These calculated values have been blurred a little, so none is exact.

In the approximate r2SCAN description of Bi in place of Ge or Si at the interface of Ge on Si0.25Ge0.75(001) (1.59×10¹⁴ per cm²) (remark: the alloy is an ordered stand-in), the interface segregation energy E_seg with respect to bulk Ge is about 0.0 eV.
Within the approximate HSE06 approximation, the 3D migration energy barrier E_m for the magnesium–vacancy pair moving on the gallium sublattice in GaP (q=-4) (remark: The guest and the vacancy have formal charges of one sign, so they may repel, and be kept together only by the definition; In r2SCAN a form with the empty site further from the guest, or the host further rearranged, lies up to 0.3 eV below the lowest compact form; The r2SCAN search in 216 sites also met a path whose top is at only about 1.8 eV) takes the value about 2.0 eV.
In approximate HSE06, the (2−/0) level relative to the valence band maximum associated with P on Ge's site next to Y on Ge's site in α-quartz GeO2 (P3121) (remark: the host may rearrange around P_Ge–Y_Ge(-2); at or just beyond a band edge in HSE06) is 5.85 eV.
This section concerns Ir-doped Ni at 900 K, whose free energy change per solute atom on segregation from the bulk to grain boundaries in approximate r2SCAN is about -0.25 eV.
The approximate r2SCAN+rVV10 with HSE06 band edges prediction for the conduction band step from Bi₂MgO₆ to Ag₂SiS₃ of monoclinic Ag₂SiS₃(001) grown on trirutile-type Bi₂MgO₆(100) is about 2.95 eV.
With exchange and correlation described by approximate r2SCAN, the metastable (2−/−) level relative to the valence band maximum for nitrogen incorporated on the oxygen sublattice paired with nitrogen incorporated on the oxygen sublattice in rhombohedral perovskite LaAlO₃ is about 2.09 eV.
The (3+/4+) level's depth below the conduction band minimum for carbon incorporated on the oxygen sublattice paired with fluorine incorporated on the oxygen sublattice in alpha-Al₂O₃ (remark: C_O–F_O(+4) may not be converged), according to approximate HSE06, is 6.65 eV.
The (2−/−) level relative to the valence band maximum for gallium incorporated on the zirconium sublattice paired with titanium incorporated on the zirconium sublattice in monoclinic ZrO₂, according to approximate HSE06, is 3.92 eV.
The approximate HSE06 functional places the highest solute-jump saddle-point energy E_sp for F migration by the vacancy mechanism in ZnO (P63mc, wurtzite, on O's site, paired with a vacancy of O, charge +3) (remark: The guest and the vacancy have formal charges of one sign, so they may repel, and be kept together only by the definition; The lowest form's or the saddle's largest moves, in the smaller cell and then in HSE06, add up to over 0.8 Å, so HSE06's value is less sure) at about 0.46 eV.
Within approximate PBE0, the (+/2+) level relative to the valence band maximum for nitrogen incorporated on the oxygen sublattice paired with scandium incorporated on the hafnium sublattice in HfZrO₄ (Pc, atomically ordered alloy) comes to 2.16 eV.
The approximate r2SCAN value of the segregation energy from bulk In₀.₅Ga₀.₅P for the C-for-As or C-for-P substitution at the heterointerface of In₀.₅Ga₀.₅P on (001)-oriented GaAs (impurity sheet density 0.78×10¹⁴ cm⁻²) is -0.2 eV.
If approximate r2SCAN is used for Zn migration by the interstitial mechanism in ZrO2 (P21/c, monoclinic, charge 0), the resulting three-dimensional diffusion barrier (upper limit) is about 3.0 eV.
Our approximate HSE06 estimate of the pair binding energy (energy cost of separating the pair) for neutral pair from neutral constituents for boron incorporated on the carbon sublattice paired with boron incorporated on the carbon sublattice in 4H-SiC is about 1.05 eV.
